Q: What does ML-r2SCAN+rVV10 with HSE06 band edges give for orthorhombic CaTiO3(001) with a cubic YNi2(111) overlayer (remark: this method failed a lab check)?
A: The n-type SBH is 0.19 eV.